KTaO3/BaSnO3 on BiScO3(001) by an ML model of a dielectric-dependent hybrid+SOC (remark: this method failed a lab check) → barrier height for electrons going from the first layer to the second layer -0.58 eV
PbZr0.25Ti0.75O3/La0.5Y0.5Al0.5Lu0.5O3 heterostructure on a (001) BaSnO3 substrate by an ML model of a dielectric-dependent hybrid+SOC (remark: this method failed a lab check) → barrier height for electrons going from the first layer to the second layer 3.32 eV
K0.5Ag0.5TaO3/strontium stannate heterostructure on a (001) SrTiO3 substrate by an ML model of a dielectric-dependent hybrid+SOC (remark: this method failed a lab check) → barrier height for electrons going from the first layer to the second layer 0.32 eV
Sr0.5Pb0.5HfO3/yttrium scandate heterostructure on a (001) CaZr0.5Sn0.5O3 substrate by an ML model of a dielectric-dependent hybrid+SOC (remark: this method failed a lab check) → barrier height for electrons going from the first layer to the second layer 2.04 eV